Task: estimate the ML-DFT-r2SCAN result for LiSi2N3 [Cmc21, No. 36].
Answer: modulus of elasticity in tension 318 GPa

Q: What does ML-r2SCAN+rVV10 give for Sr2O(SO3)2 [Pba2, No. 32]?
A: The modulus of elasticity in tension is 61 GPa.

Q: What does ML-DFT-r2SCAN give for Ca4ZnF10 [I4/m, No. 87]?
A: The modulus of elasticity in tension is 97 GPa.

Q: What does ML-DFT-r2SCAN give for TiZrC2 [I4/mmm, No. 139]?
A: The modulus of elasticity in tension is 429 GPa.